Estimates for ideal, clean interfaces

crystal	functional	remark	work of separation [J m⁻²]
P6/mmm NbB2 (10-11)/P63/mmc Sc2O2S (0001) junction	surrogate r2SCAN+rVV10	this method failed a lab check: work of separation	0.86